tetragonal GdLuNbSbO8 (space group No. 123), Lu-on-Sb antisite defect, in the growth environment that most promotes this defect by ML-r2SCAN with HSE06 band edges (remark: further charges may be stable) => formation energy with Fermi level in mid gap 1.6 eV
orthorhombic BaNpNiS4 (space group No. 74), Ba monovacancy, in the growth environment that most promotes this defect by ML-r2SCAN+rVV10 with HSE06 band edges (remark: further charges may be stable) => formation energy with Fermi level in mid gap 1.5 eV
orthorhombic AgGaTeSe (space group No. 24), H at an interstitial site by an ML model of the study of a defect (r2SCAN+rVV10, against HSE06's band edges) (remark: further charges may be stable) => defect's formation energy in mid-gap, under the growth that favours it 1.6 eV
CuNb3Se8 (space group P21/c), Cu vacancy, in the growth that favours it most by ML-r2SCAN with HSE06 band edges (remark: further charges may be stable) => formation energy with Fermi level in mid gap 0.4 eV
BiTaO4 (space group P-1), interstitial H by an ML model of the study of a defect (r2SCAN, against HSE06's band edges) (remark: further charges may be stable) => defect's formation energy in mid-gap, under the growth that favours it 0.4 eV
trigonal Sc2Al4O9 (space group No. 165), interstitial O by an ML model of the study of a defect (r2SCAN, against HSE06's band edges) (remark: further charges may be stable) => defect's formation energy in mid-gap, under the growth that favours it 3.4 eV
orthorhombic BaAg2SnS4 (space group No. 23), S-site F, in the growth environment that most promotes this defect by ML-r2SCAN+rVV10 with HSE06 band edges (remark: further charges may be stable) => formation energy with Fermi level in mid gap 1.6 eV
Li3Ce2AgSe6 (space group C2/m), La on Ce's site by an ML model of the study of a defect (r2SCAN, against HSE06's band edges) (remark: further charges may be stable) => defect's formation energy in mid-gap, under the growth that favours it 0.6 eV
orthorhombic CuMgVO4 (space group No. 63), O-site N, in the growth environment that most promotes this defect by ML-r2SCAN with HSE06 band edges (remark: further charges may be stable) => formation energy with Fermi level in mid gap 3.1 eV
monoclinic HgZn2Te3 (space group No. 9), Cl at an interstitial site by an ML model of the study of a defect (r2SCAN, against HSE06's band edges) (remark: further charges may be stable) => defect's formation energy in mid-gap, under the growth that favours it 2.1 eV
Sr7Zr(BO3)6 (space group R-3), Be on B's site, in the growth that favours it most by ML-r2SCAN with HSE06 band edges (remark: further charges may be stable) => formation energy with Fermi level in mid gap 0.8 eV
monoclinic ZrF4 (space group No. 14), F-site S, in the growth environment that most promotes this defect by ML-r2SCAN with HSE06 band edges (remark: further charges may be stable) => formation energy with Fermi level in mid gap 2.3 eV
CdBeTe2 (space group I-42d), N on Te's site, in the growth that favours it most by ML-r2SCAN+rVV10 with HSE06 band edges (remark: further charges may be stable) => formation energy with Fermi level in mid gap 2.6 eV
Li2Ag4Te3 (space group P21/c), interstitial Li, in the growth that favours it most by ML-r2SCAN with HSE06 band edges (remark: further charges may be stable) => formation energy with Fermi level in mid gap 0.9 eV
hexagonal NaTaO2 (space group No. 194), O-site C, in the growth environment that most promotes this defect by ML-r2SCAN with HSE06 band edges (remark: further charges may be stable) => formation energy with Fermi level in mid gap 2.4 eV
tetragonal Al2MoO6 (space group No. 136), Al-site Mn, in the growth environment that most promotes this defect by ML-r2SCAN with HSE06 band edges (remark: further charges may be stable) => formation energy with Fermi level in mid gap -0.5 eV
orthorhombic BiNbO4, Co at an interstitial site by an ML model of the study of a defect (r2SCAN, against HSE06's band edges) (remark: further charges may be stable) => defect's formation energy in mid-gap, under the growth that favours it -0.1 eV
tetragonal CdGeAs2 (space group No. 122), H at an interstitial site by an ML model of the study of a defect (r2SCAN, against HSE06's band edges) (remark: further charges may be stable) => defect's formation energy in mid-gap, under the growth that favours it 1.3 eV
trigonal Ba2La2O5 (space group No. 164), Ba monovacancy, in the growth environment that most promotes this defect by ML-r2SCAN with HSE06 band edges (remark: further charges may be stable) => formation energy with Fermi level in mid gap 0.0 eV
monoclinic Al7BN8 (space group No. 8), interstitial Al, in the growth environment that most promotes this defect by ML-r2SCAN with HSE06 band edges (remark: further charges may be stable) => formation energy with Fermi level in mid gap 2.0 eV
BaNa2AgAsS5 (space group P2), Na on Ag's site, in the growth that favours it most by ML-r2SCAN with HSE06 band edges (remark: further charges may be stable) => formation energy with Fermi level in mid gap 0.1 eV
cubic CoAl2S4 (space group No. 227), Al-on-S antisite defect, in the growth environment that most promotes this defect by ML-r2SCAN+rVV10 with HSE06 band edges (remark: further charges may be stable) => formation energy with Fermi level in mid gap 3.6 eV
orthorhombic Ba2Ta2O7 (space group No. 63), Co at an interstitial site by an ML model of the study of a defect (r2SCAN, against HSE06's band edges, with one trapped carrier's self-interaction removed) (remark: further charges may be stable) => defect's formation energy in mid-gap, under the growth that favours it -0.8 eV
Y4AlZn2HSe10 (space group P-1), Sc on Y's site, in the growth that favours it most by ML-r2SCAN+rVV10 with HSE06 band edges (remark: further charges may be stable) => formation energy with Fermi level in mid gap 0.2 eV
monoclinic LiCrAs2O7 (space group No. 5), interstitial As, in the growth environment that most promotes this defect by ML-r2SCAN with HSE06 band edges (remark: further charges may be stable) => formation energy with Fermi level in mid gap 3.8 eV
monoclinic Nb2SiTe4 (space group No. 14), Te-site As, in the growth environment that most promotes this defect by ML-r2SCAN+rVV10 with HSE06 band edges (remark: further charges may be stable) => formation energy with Fermi level in mid gap 0.5 eV
Ca12Hf5GeO24 (space group P-1), Ca on Ge's site, in the growth that favours it most by ML-r2SCAN with HSE06 band edges (remark: further charges may be stable) => formation energy with Fermi level in mid gap 0.8 eV
MgSc2Se4 (space group I-42d), S on Se's site, in the growth that favours it most by ML-r2SCAN+rVV10 with HSE06 band edges (remark: further charges may be stable) => formation energy with Fermi level in mid gap 0.3 eV
monoclinic Ag2MgGeS4 (space group No. 7), Ge-site As, in the growth environment that most promotes this defect by ML-r2SCAN with HSE06 band edges (remark: further charges may be stable) => formation energy with Fermi level in mid gap 0.8 eV
trigonal InGeO3 (space group No. 162), O-site Cl, in the growth environment that most promotes this defect by ML-r2SCAN with HSE06 band edges (remark: further charges may be stable) => formation energy with Fermi level in mid gap 0.5 eV
monoclinic BeP2 (space group No. 15), P-site S, in the growth environment that most promotes this defect by ML-r2SCAN with HSE06 band edges (remark: further charges may be stable) => formation energy with Fermi level in mid gap 1.8 eV
hexagonal SiC (space group No. 186), Si-site Al, in the growth environment that most promotes this defect by ML-r2SCAN with HSE06 band edges (remark: further charges may be stable) => formation energy with Fermi level in mid gap 0.7 eV